These calculated values have been blurred a little, so none is exact.

Within approximate r²SCAN, the binding energy (positive if they attract) (N_O(-1) + v_Al(-3) → N_O–v_Al(-4)) for the (V_Al + N_O) complex in theta-Al2O3 (remark: N_O–v_Al(-4) may not be converged; N_O–v_Al can rearrange into a lower defect; v_Al(-3) may not be converged) comes to -1.87 eV.
Property: partition energy (inside Si0.75Ge0.25 less inside Si); system: Sn in place of Ge or Si at the interface of Si0.75Ge0.25 on Si(110) (1.19×10¹⁴ per cm²) (remark: the alloy is an ordered stand-in); approximate r²SCAN value: about -0.04 eV.
For Si interstitial migration in rutile SnO2 (P4_2/mnm, net charge +4) (remark: In r2SCAN a form with the displaced host atom further from the guest, or the host further rearranged, lies up to 0.2 eV below the lowest compact form), we find the approximate r²SCAN migration barrier (along [0 0 1]) to be about 0.52 eV.
We report the approximate r2SCAN+rVV10 with HSE06 band edges hole barrier from the lower sheet into the upper for the 2D heterostructure lanthanum oxychloride/MoSi2N4 (remark: this method failed a lab check: barrier for holes) as about 2.10 eV.
For reference, the approximate r2SCAN with HSE06 band edges hole barrier for Be2Fe on 4H-SiC(0001) (remark: this method failed its lab check) is 1.65 eV.
Applied to β-Al0.75Ga1.25O3/β-Ga2O3 on β-Al0.75Ga1.25O3(−201), approximate dielectric-dependent hybrid + SOC gives the electron barrier from the first layer into the second as -0.5 eV.
With approximate HSE, the transition level below conduction band (-1/-2) for Nb on Hf's site next to interstitial O in monoclinic HfO2 (P21/c) is 2.1 eV.
Method: approximate HSE; property: binding energy (positive if they attract) (C_N(0) + O_N(+1) → C_N–O_N(+1)); structure: the (O_N + C_N) complex in Si2N2O (Cmc2_1); value: about 0.27 eV.
The approximate HSE functional places the metastable transition level below conduction band (-1/-2) for La on Hf's site next to Sc on Hf's site in HfO2 (Pca21) at about 4.40 eV.
If you need the valence offset (film less substrate) for rhombohedral germanium telluride (11-20) on a cubic xenon (110) substrate, approximate r2SCAN+rVV10 with HSE06 band edges gives about 3.30 eV.
For a system consisting of F-43m ZnSe(100) on P21/c ZnAs2(100), the approximate r2SCAN+rVV10 with HSE06 band edges valence offset (film less substrate) is -0.54 eV.
